Throughout this document, values are a machine-learned model's estimates of what the named functional would produce, not calculations or measurements. Some random noise has been added.

If surrogate r2SCAN+rVV10 is used for the Au (001)/Sc2O3 (110) stack with 13.2 atoms of O per square nanometre between the layers (remark: this method failed a lab check: a work of adhesion's change between two substrates), the resulting relaxed film-substrate work of separation is about 1.2 J m-2.
Question: For interstitial Co paired with a Zn monovacancy in cubic ZnS, what is the pairing energy for neutral pair from neutral constituents (positive = bound) in surrogate HSE? Answer: 5.7 eV.
If you need the relaxed interfacial work of separation for Rh (111) in contact with β-gallia-structured Ga2O3 (010) across an interface containing 5.8 S atoms per square nanometre (remark: this method failed a lab check: a work of adhesion's change between two substrates), surrogate r2SCAN+rVV10 gives 0.62 J m-2.
With the surrogate HSE functional, the interstitial detachment energy (cost of moving the added interstitial far from the cluster, all species neutral) for the C interstitial added to the vacancy-dopant cluster Sb4V in diamond-cubic Ge (Fd-3m) works out to 0.4 eV.
